Surrogate-model predictions

zircon (ZrSiO4), first-neighbour pair formed by a single Ta atom replacing Si and the Y-on-Zr substitution
functional: ML-estimated HSE06
defect-pair binding energy for Ta_Si(+1) + Y_Zr(0) → Ta_Si–Y_Zr(+1): 0.2 eV

monoclinic Ga2O3, Be on Ga's site next to Y on Ga's site
functional: ML-estimated HSE06
binding energy for Be_Ga(+1) + Y_Ga(0) → Be_Ga–Y_Ga(+1): 0.45 eV

rutile SnO2, one Mg atom in place of a host Sn atom adjacent to an extra O atom between lattice sites
functional: estimated HSE06
remark: shallow levels aren't counted
ε(-1/-2) − E_V: 2.17 eV

wurtzite GaN, Be_i defect with O occupying one N site as its nearest neighbour
functional: estimated HSE06
equilibrium binding energy at the valence band's top: -1.23 eV

diamond cubic Si [Fd-3m], interstitial Cu atom and an extra Cl atom between lattice sites side by side
functional: estimated HSE06
remark: shallow levels aren't counted
ε(+1/0) above the valence band maximum: 0.7 eV

BAs [F-43m], migration of interstitial Sb, zinc-blende, charge +3
functional: ML-predicted r2SCAN
activation energy for migration: 2.6 eV

HfO2 [Pca21], V_Hf vacancy next to a Li interstitial
functional: ML-predicted HSE06
remark: shallow levels aren't counted
transition level above valence band (0/-1): 1.46 eV

zinc-blende GaSb, Te on Sb's site next to interstitial Na
functional: surrogate HSE06
energy released by the reaction Te_Sb(+1) + Na_i(+1) → Te_Sb–Na_i(+2): -0.27 eV

wurtzite AlN [P63mc], Sr occupying one Al site in the first coordination shell of Ga occupying one N site
functional: estimated HSE06
binding energy (positive if they attract) (between neutral defects): 2.55 eV

θ-Al2O3, P_O-Sb_Al pair
functional: ML-HSE06
remark: shallow levels aren't counted
+1/-1 ionization level above the VBM: 4.61 eV

cubic BN, C on B's site next to Mg on B's site
functional: ML-HSE06
remark: shallow levels aren't counted
position of the 0/-2 level above the VBM: 5.55 eV

In0.5Ga0.5As, with In and Ga in alternate (001) planes (the real alloy is mostly random), Mo on Ga's site next to interstitial Cr
functional: ML-estimated HSE06
binding energy (positive if they attract) (Fermi level at mid-gap): 0.33 eV

diamond, Fe interstitial in charge state +1
functional: ML-predicted r2SCAN
activation energy for migration: 1.12 eV

HfZrO4 [Pc], complex of Cu at a Hf site and a V_Hf vacancy, an ordered alloy
functional: ML-predicted HSE06
remark: shallow levels aren't counted
position of the -4/-5 level above the VBM: 2.3 eV

germanium, In_Ge substitutional defect as a nearest neighbour of Au substituting for Ge
functional: surrogate HSE06
stabilization energy of the pair in Au_Ge(0) + In_Ge(-1) + h⁺ → Au_Ge–In_Ge(0): 0.81 eV

bixbyite In2O3, Zn at a site normally held by In immediately neighbouring one Y atom in place of a host In atom
functional: estimated HSE06
remark: shallow levels aren't counted
transition level for 0/-1 relative to the VBM: 0.89 eV

zinc-blende GaAs, Cl_i defect with substitutional Ag on the Ga site as its nearest neighbour
functional: surrogate HSE06
remark: shallow levels aren't counted
+1/0 ionization level above the VBM: 0.05 eV

zinc-blende InP, substitutional Hf on the In site immediately neighbouring P at an interstitial site
functional: surrogate HSE06
neutral binding energy: 1.1 eV

CaF2, -1 state of F-site N with an adjacent F vacancy, fluorite-type
functional: estimated HSE06
energy barrier for diffusion (excluding formation): 1.42 eV

zinc-blende ZnSe, interstitial Ni adjacent to Ti substituting for Zn
functional: estimated HSE06
remark: shallow levels aren't counted
transition level above valence band (+2/+1): 0.9 eV

SiC, vacancy-mediated N_C (V_C partner) with charge +3, 3C
functional: ML-estimated r2SCAN
migration barrier: 4.66 eV

Y2O3, Hf_Y bound to a nearest-neighbour Y vacancy in the -2 charge state, bixbyite
functional: ML-estimated HSE06
migration barrier: 3.18 eV

sinoite (Si2N2O), Sc occupying one Si site adjacent to interstitial H
functional: ML-HSE06
remark: shallow levels aren't counted
+1/0 ionization level above the VBM: 0.24 eV

ZnO [P63mc], Cr migration by the interstitial mechanism, wurtzite, charge +2
functional: surrogate r2SCAN
migration barrier: 0.87 eV

AlAs [F-43m], C interstitial with charge +2, zinc-blende
functional: estimated HSE06
hopping barrier for long-range diffusion: 1.01 eV

bulk 2H-MoS2, H_i-Ni_i pair
functional: ML-HSE06
pair binding energy at total charge -1: 0.58 eV

InGaZnO4 [P2/m], nearest-neighbour configuration of S occupying one O site and the Be-on-Zn substitution, an ordered alloy
functional: surrogate HSE06
remark: shallow levels aren't counted
energy of the +2/0 transition below the conduction band bottom: 1.71 eV

quartz (SiO2) [P3221], nearest-neighbour pair of the Fe_Si substitutional defect and the S_O substitutional defect
functional: estimated HSE06
binding energy (positive if they attract) (Fe_Si(0) + S_O(+1) → Fe_Si–S_O(+1)): 2.36 eV

tungstenite (WS2) [P63/mmc], substitutional F on the S site paired with a single Cu interstitial at nearest-neighbour distance
functional: estimated HSE06
remark: shallow levels aren't counted
location of ε(+1/0) above the valence band edge: 0.44 eV

anatase TiO2, Ga_Ti-Zn_Ti complex
functional: ML-HSE06
remark: shallow levels aren't counted
+1/0 thermodynamic level below the CBM: 2.9 eV

ZnTe [F-43m], complex of W at a Zn site and a H_i interstitial
functional: ML-estimated HSE06
binding energy (positive if they attract) (W_Zn(+1) + H_i(+1) → W_Zn–H_i(+2)): -0.03 eV

β-Si3N4, nearest-neighbor pair of oxygen on the nitrogen site and a Na_Si substitution
functional: ML-estimated HSE06
pair binding energy for a Fermi level at mid-gap: 3.64 eV